1. monoclinic TaCO4 in P21/c, O_i, growth conditions most conducive to defect formation: ML-r2SCAN with HSE06 band edges (remark: further charges may be stable) formation energy with Fermi level in mid gap 2.54 eV